Properties predicted by machine learning for possibly hypothetical materials

chalcopyrite AgGaTe2
functional: ML-r2SCAN+rVV10
bulk modulus: 49.4 GPa

Na2InGaF6 (space group R3)
functional: ML-DFT-r2SCAN
energy of formation: -2.71 eV per atom

Bi3HfGeTa11O36 (space group R3m)
functional: ML-DFT-r2SCAN
hole mass: 6.5 m_e

W, single yttrium impurity atom
functional: ML-DFT-r2SCAN
heat of solution from its element: 2.49 eV

amorphous SiO2/HfO2 with an oxide layer of 75% Sr and 25% P
functional: ML-DFT-r2SCAN
remark: a learned potential made the glass; this method failed a lab check; the HfO2 is largely crystalline
threshold shift: -0.944 V

Pr3H8C3S4N4O2 (space group P21/c)
functional: ML-DFT-HSE06
electronic permittivity: 3.79

Y4GeAsTe2 (space group P2/m)
functional: ML-r2SCAN+rVV10, quasi-harmonic to first order
mean linear thermal expansion at 300 K by r2SCAN: 10.4 10⁻⁶/K

Hg0.6875Cd0.0625Mg0.25S0.6875Te0.3125/ZnSe heterojunction on a (001) GaAs substrate
functional: ML-HSE06 + spin-orbit coupling
remark: this method failed a lab check
hole barrier from the first layer into the second: 0.56 eV

two-layer VTe2 slab
functional: ML-r2SCAN+rVV10
remark: this method failed a lab check
work of separation: 0.361 J/m²

amorphous Ge19Sb11Se68Te2
functional: ML-r2SCAN+rVV10
remark: a learned potential made the glass
density: 4.48 g/cm³

amorphous Tm0.7La0.3O1.29N0.14 on Si
functional: ML-r2SCAN with hybrid band edges
remark: a learned potential made the glass; this method failed a lab check; 4f levels left out
electron barrier: 1.54 eV

C40 NbGe2(10-10)/tetragonal WO3(001)
functional: ML-r2SCAN+rVV10 with HSE06 band edges
remark: this method failed a lab check
electron barrier: -0.78 eV

a-Si0.6Ba0.3Na0.1O1.55
functional: ML-r2SCAN+rVV10
remark: a learned potential made the glass
density: 3.56 g/cm³

1L WSe2 in contact with Ti2CCl2
functional: ML-r2SCAN+rVV10
unrelaxed work of separation: 0.29 J/m²

crystalline V3WN4 deposited on a-ZrO2, interfacial oxygen 2 nm⁻²
functional: ML-DFT-r2SCAN
remark: a learned potential made the glass; this method failed a lab check
effective work function: 4.28 eV

CuTcO4 (space group Pna21)
functional: ML-r2SCAN+U and HSE06
static permittivity: 10.0

Im-3m Ta(100) on Fm-3m BaO(100)
functional: ML-r2SCAN+rVV10 with HSE06 band edges
remark: this method failed a lab check
electron barrier: -0.02 eV

Nb3Sn in contact with β-Ga2O3(100)
functional: ML-r2SCAN with HSE06 band edges
remark: this method failed a lab check
electron barrier: 0.41 eV

GaP0.6875Sb0.3125/AlAs0.8125P0.1875 on InP(001)
functional: ML-HSE06 + spin-orbit coupling
remark: this method failed a lab check
hole barrier from the first layer into the second: 0.72 eV

monolayer SnSe on Mg(0001)
functional: ML-r2SCAN+rVV10
unrelaxed work of separation: 0.66 J/m²

P42/nmc ZrO2(101) on P-3m1 SnS2(0001), fit 2
functional: ML-r2SCAN+rVV10 with HSE06 band edges
valence offset (film less substrate): -0.44 eV

Sr9Sn9B6WO39 (space group Ia-3d)
functional: ML-DFT-r2SCAN
estimated band gap: 3.25 eV

MgZn6Si5B12 (space group Fm-3m)
functional: ML-DFT-r2SCAN
mean lattice thermal conductivity with one isotope of each element at 300 K by the Boltzmann equation in r2SCAN: 3.8 W/(m K)

amorphous boron magnesium silicon oxynitride (Mg/(B+Mg+Si) = 0.32, Si/(B+Mg+Si) = 0.06, N/(N+O) = 0.33)
functional: ML-r2SCAN+rVV10
remark: a learned potential made the glass
density: 2.38 g/cm³

Nd3CuSnS7 (space group P63)
functional: ML-DFT-r2SCAN
electronic permittivity: 7.06

(10-10)-oriented K6NiSe4 surface (space group P63mc), from the bulk band edges
functional: ML-r2SCAN+rVV10
ionization potential: 2.43 eV

RuAlAs2 (space group Pmn21)
functional: ML-DFT-PBEsol
estimated band gap: 0.00 eV

(001)-oriented Cs8GeI6 surface (space group Pm)
functional: ML-r2SCAN+rVV10
surface energy: 0.16 J/m²

Pt(111) in contact with Ti-terminated Ti2GaC(0001)
functional: ML-r2SCAN+rVV10
remark: this method failed a lab check
work of separation: 6.15 J/m²

(11-20)-oriented TaAsO5 surface (space group R3m)
functional: ML-DFT-r2SCAN
ionization potential: 8.48 eV

a-Si0.66Al0.22Ge0.12O1.89
functional: ML-r2SCAN with HSE06's shift
remark: a learned potential made the glass; this method failed a lab check
estimated Tauc gap: 5.81 eV

(130)-oriented Ba3Sn2O7 surface (space group Cmmm), from the bulk band edges
functional: ML-DFT-HSE06
ionization potential: 5.08 eV